Estimated by a model fitted to DFT

We ran ML-estimated r2SCAN+rVV10 on cubic SrMg(111) on top of cubic ZnSe(110) (remark: this method failed a lab check: work of separation) and found that its W_sep is 1.23 J m⁻².
We ran ML-estimated r2SCAN+rVV10 on rutile RuO2(110) on top of tetragonal Ba2OTe(001) (remark: this method failed a lab check: work of separation) and found that its W_sep is 0.86 J m⁻².
We ran ML-estimated r2SCAN+rVV10 on Ia-3 La2O3(110) on Fm-3m K2Te(110) and found that its W_sep is 0.67 J m⁻².
When Pnma YScO3(001) on Pbcn CaNb2O6(100) is calculated with ML-estimated r2SCAN+rVV10, the W_sep is 1.03 J m⁻².
We ran ML-estimated r2SCAN+rVV10 on R-3m YOF(01-12) on F-43m GaP(111)B and found that its W_sep is 1.01 J m⁻².
When CsCl-type LiTl(111) on top of tetragonal TaO2(101) is calculated with ML-estimated r2SCAN+rVV10, the W_sep is 1.28 J m⁻².
We ran ML-estimated r2SCAN+rVV10 on orthorhombic MoP2(111) on top of cubic GaAs(110) (remark: this method failed a lab check: work of separation) and found that its W_sep is 1.09 J m⁻².
We ran ML-estimated r2SCAN+rVV10 on Cmcm VB(111) on I4/mcm Ir3Si(001) and found that its W_sep is 5.7 J m⁻².
We ran ML-estimated r2SCAN+rVV10 on hexagonal Mg(0001) on top of cubic LaRh2(110) and found that its W_sep is 2.46 J m⁻².
We ran ML-estimated r2SCAN+rVV10 on P63/mmc Nb2GaC(10-10) on Pnma PtGe(101) and found that its W_sep is 2.17 J m⁻².
When double perovskite Ca3WO6(010) on top of cubic NaCl(100) is calculated with ML-estimated r2SCAN+rVV10, the W_sep is 0.71 J m⁻².
When cubic LaRu2(100) on top of cubic TmMg(110) is calculated with ML-estimated r2SCAN+rVV10, the W_sep is 3.1 J m⁻².
We ran ML-estimated r2SCAN+rVV10 on Pm-3m ZrIr3(111) on I4/mmm In(101) and found that its W_sep is 2.92 J m⁻².
We ran ML-estimated r2SCAN+rVV10 on Pm-3m TiRu(110) on P63/mmc Cr2AlC(0001) and found that its W_sep is 5.5 J m⁻².
We ran ML-estimated r2SCAN+rVV10 on hexagonal C(0001) on top of cubic GaN(111)A (remark: this method failed a lab check: work of separation) and found that its W_sep is 0.74 J m⁻².
We ran ML-estimated r2SCAN+rVV10 on tetragonal TlInSe2(100) on top of hexagonal MoTe2(0001) and found that its W_sep is 0.23 J m⁻².
When tetragonal NbAs(101) on top of trigonal Ho2O2Se(0001) is calculated with ML-estimated r2SCAN+rVV10 (remark: this method failed a lab check: work of separation), the W_sep is 1.34 J m⁻².
We ran ML-estimated r2SCAN+rVV10 on Pnnm Pd2B(101) on P-3m1 SnSe2(0001) (remark: this method failed a lab check: work of separation) and found that its W_sep is 0.87 J m⁻².
When an Al(111) coating on Sr-terminated SrZrO3(101) is calculated with ML-estimated r2SCAN+rVV10 (remark: this method failed a lab check: a work of adhesion's change between two substrates), the W_sep is 1.18 J m⁻².
When Pm-3m FeNi3(100) on Pnma BaCeO3(001) is calculated with ML-estimated r2SCAN+rVV10 (remark: this method failed a lab check: work of separation), the W_sep is 1.96 J m⁻².
When I4/mmm Pt2Si(100) on Pm-3m ThRh3(111) is calculated with ML-estimated r2SCAN+rVV10, the W_sep is 3.49 J m⁻².
We ran ML-estimated r2SCAN+rVV10 on cubic CoAl(110) on top of cubic CsPbBr3(110) (remark: this method failed a lab check: work of separation) and found that its W_sep is 0.7 J m⁻².
When cubic TaC(100) on top of tetragonal ZnP2(001) is calculated with ML-estimated r2SCAN+rVV10 (remark: this method failed a lab check: work of separation), the W_sep is 0.92 J m⁻².
We ran ML-estimated r2SCAN+rVV10 on P6/mmm SrPd5(10-10) on P6322 BaAl2O4(0001) (remark: this method failed a lab check: work of separation) and found that its W_sep is 1.55 J m⁻².